Surrogate-model predictions

Compound & Space group & System & Method & Result \\
\hline
2H-aluminum nitride & - & nearest-neighbor Sr_Al–Zn_Al pair & ML-estimated HSE & association energy for Sr_Al^{×} + Zn_Al′ ⇌ (Sr_Al-Zn_Al)′ (positive if bound) 0.45 eV \\
C & Fd-3m & Cl on C's site next to interstitial C & ML-predicted HSE & association energy for Cl_C^{×} + C_i′ ⇌ (Cl_C-C_i)′ (positive if bound) 6.47 eV \\
rutile GeO2 & P42/mnm & C on O's site next to Ga on Ge's site & surrogate HSE & association energy for C_O′ + Ga_Ge′ ⇌ (C_O-Ga_Ge)′′ (positive if bound) -0.7 eV \\
4H-SiC & P63mc & B on C's site next to interstitial F & ML-predicted HSE & association energy for B_C′ + F_i′ ⇌ (B_C-F_i)′′ (positive if bound) -0.35 eV \\
wurtzite gallium(III) nitride & - & nearest-neighbor Cu_i–Li_i pair & ML-HSE & association energy for Cu_i^{•} + Li_i^{•} ⇌ (Cu_i-Li_i)^{••} (positive if bound) -0.14 eV \\
o-hafnium dioxide & Pca21 & nearest-neighbor La_Hf–Fe_i pair & ML-HSE & association energy for neutral defects (positive if bound) 3.34 eV \\
monoclinic IGZO & P2/m & nearest-neighbor Na_In–v_In pair, atomically ordered alloy & ML-predicted HSE & association energy for Na_In^{×} + v_In^{×} ⇌ (Na_In-v_In)^{×} (positive if bound) 1.47 eV \\
m-zirconium oxide & - & nearest-neighbor As_O–Mg_Zr pair & ML-estimated HSE & association energy for As_O^{•••••} + Mg_Zr′′ ⇌ (As_O-Mg_Zr)^{•••} (positive if bound) 3.88 eV \\